Ac$_4$P$_3$Se [Cmmm]
functional: ML-r2SCAN meta-GGA
plasma frequency: 3.43 eV